Predictions of a model fitted to DFT for materials that may not exist (not first-principles results)

[ML-r2SCAN+rVV10] In2TeSe in Cm, (001) surface, from the bulk band edges: E_vac − E_VBM = 5.17 eV
[ML-DFT-HSE06] triclinic Sn3Sr2BaO9(01-1) in P1, from the bulk band edges: E_vac − E_VBM = 6.42 eV
[ML-DFT-HSE06] monoclinic C13H15NO3(010) in Cc, from the bulk band edges: E_vac − E_VBM = 5.97 eV
[ML-DFT-HSE06] ZrAs2S6 in P42/m, (111) surface, from the bulk band edges: E_vac − E_VBM = 6.42 eV
[ML-DFT-HSE06] tetragonal BeAg2SiS4(100) in I-4, from the bulk band edges: E_vac − E_VBM = 7.15 eV
[ML-DFT-HSE06] orthorhombic Cd2HgSrF8(011) in Pmmm, from the bulk band edges: E_vac − E_VBM = 9.11 eV
[ML-r2SCAN+rVV10] rhombohedral B2Se3(0001) in R32, from the bulk band edges: E_vac − E_VBM = 5.80 eV
[ML-DFT-HSE06] orthorhombic SiB3(011) in Imma, from the bulk band edges: E_vac − E_VBM = 6.48 eV